ML estimates for possibly hypothetical materials (not calculations):

a-SiO2 covered by CaPb / ML-r2SCAN (remark: a learned potential made the glass) / unrelaxed work of separation: 1.57 J/m²
La2HgTe4 (space group Fd-3m, no. 227) / ML-r2SCAN / shear modulus: 10.9 GPa